However they are worded, all statements below give machine-learned estimates of the named method's results, not calculations or measurements. Some random noise has been added.

What does estimated HSE06 give for the neutral-state binding energy of a defect pair in SiGe, ordered as zinc blende (the real alloy is random) with the Be-on-Si substitution next to interstitial Ni? about 1.3 eV.
According to estimated r2SCAN, the relaxed separation work for a film of La(111) on Ti-ended TiB2(0001) (aluminium diboride structure) with 10.5 atoms/nm² of H at the interface (remark: not checked against measurements) equals 1.77 J/m².
Applied to the nearest-neighbour configuration of the Bi-on-O substitution and the Au_Hf substitutional defect in HfZrO4 (Pc), estimated HSE06 gives the binding energy (drop in energy from two distant neutral defects to one neutral pair) as 4.26 eV.
When the N-on-Si substitution at the interface between HfB2 and Si(001) (remark: an idealized interface) is treated with estimated r2SCAN, the bulk-to-interface segregation energy is -3.6 eV.
Density functional theory with estimated HSE06 puts the neutral-pair binding energy for Y2O3 (Ia-3) containing the W_Y substitutional defect and substitutional La on the Y site as nearest neighbours at about 0.4 eV.
Here the total binding energy (neutral cluster relative to all its separate neutral parts, positive if bound) for a monovacancy with three Te and one Be substituted in its first shell in Ge is given by estimated HSE06 as 7.8 eV.
When Ga at a site normally held by Ge at the boundary between Ge(001) and a film of ErSi (remark: an idealized interface) is treated with estimated r2SCAN, the segregation energy (dopant energy at the best interface site minus that inside the semiconductor) is about -0.5 eV.
Here the interface segregation energy (referenced to the dopant inside the semiconductor, negative if the best interface site attracts it) for one Pd atom in an interstitial position where Ca5Ge3 (relaxed from COD 1525750) meets Si(110) (remark: an idealized interface) is given by estimated r2SCAN as about -1.7 eV.
Turning to one F atom in an interstitial position in the first coordination shell of Y occupying one Zn site in ZnS, the estimated HSE06 defect-pair binding energy (all species neutral, positive for attraction) amounts to 4.1 eV.
The entry for a defect pair in ZnSe (F-43m) with one Fe atom in place of a host Zn atom next to a single Si atom replacing Se (remark: all defects neutral) records the estimated HSE06 defect-pair binding energy as about 3.0 eV.
If you need the dopant segregation energy (positive if the dopant prefers the semiconductor interior to every interface site) for substitutional Al at the boundary between Ge(001) and a film of amorphous La2O3 (remark: an idealized interface; a learned potential made the glass), estimated r2SCAN gives -2.48 eV.
Within estimated r2SCAN+rVV10, the interfacial work of separation (both surfaces relaxed, impurity retained by the one that binds it more strongly) for Nb(110) on HfN(110) (rock salt structure) with C at 7.5 atoms per nm² between them (remark: this method has passed no lab check, and failed one on pairs that react) comes to about 3.3 J/m².
Here the neutral binding energy (referenced to the two isolated neutral defects, positive if pairing is favoured) for α-Al2O3 containing a single Al interstitial and S substituting for O as nearest neighbours is given by estimated HSE06 as about -0.42 eV.
According to estimated r2SCAN, the relaxed work of separation (impurity left on the energetically preferred surface) for a film of Mo(110) on Sr-ended SrHfO3(101) (orthorhombic perovskite structure) with 0.89 ML of B at the interface (remark: not checked against measurements) equals 1.7 J/m2.
Next is Sb on a host lattice site at an interface site in the Tl/Ge(001) stack (remark: an idealized interface), where estimated r2SCAN puts the segregation energy (negative when the best interface site is more stable than a site inside the semiconductor) at about -1.33 eV.
At the estimated HSE06 level, the binding energy (neutral pair relative to its separate neutral parts, positive if bound) for the nearest-neighbour pair of an extra Pt atom between lattice sites and interstitial C in SiGe, ordered as zinc blende (the real alloy is random) is 1.21 eV.
When the Co interstitial attached to the vacancy-centred As2V cluster in Ge (Fd-3m) (remark: all defects neutral) is treated with estimated HSE06, the interstitial-to-cluster binding energy is 3.1 eV.
Using estimated r2SCAN, we find that the segregation energy for one N atom in place of a host Si atom at the interface between amorphous Al0.9Mg0.1O1.45 and SiGe(001) (remark: an idealized interface; a learned potential made the glass) is about -1.50 eV.
